Estimates, from a fitted model

For each compound: ML-estimated band gap energy [electron volts]; ML-estimated isotropic shear modulus [GPa]; ML-estimated melting point T_m [kelvin]; ML-estimated thermal conductivity k [W/(m K)]
Cu1.9Li0.1ZnSnS4 | 1.49 28.8 1249 3.54
C7I6 | 2.10 6.9 671 2.82
Zn1.1Ga1.8Si0.094Ge0.006O4 | 4.58 71 1867 7.0
Mn5Zn6Ir4S17Cl4 | 1.83 24.5 1306 2.15
HfV2AgS10 | 1.17 15.9 1066 1.11
AgTlHgSiSe4 | 1.70 12.4 897 0.245
CdSn0.9Si0.1As2 | 0.33 25.8 953 3.90
Sr3Bi2TeO9 | 2.56 46.3 1601 1.05
Ho2Pt2O7 | 2.08 89 2052 5.8
GeS0.08Se0.92 | 1.21 19.7 848 1.43
Bi0.46Sc1.54Se2.94S0.06 | 0.93 28.7 1525 1.04
Bi2Se2.3O0.7 | 0.50 23.0 968 0.82
CsInSi2Se6 | 2.39 11.5 1056 0.65
KNb0.8Ta0.2Se2O7 | 3.96 23.2 1035 1.39
GaNbSe4O | 1.52 17.9 1044 1.29
SrBr2·H2O | 5.94 14.1 711 0.96
Eu3Si2Ag2Se8 (space group I-43d) | 2.20 18.7 1264 0.78
KAlS2 | 4.48 12.0 1266 2.34
KGeTaS5 | 1.82 15.7 1111 1.13
monoclinic ZnPSiAs (space group Cc, no. 9) | 1.92 49.5 1483 11.7
LiMn7O12 | 1.19 61 1621 5.1
CsCe5Zn4Te12 | 1.54 16.8 1424 0.74
Gd2Sn2Se2O5 | 2.06 52 1765 3.00
Sr2Ca2Co4O10 | 0.96 57 1667 2.53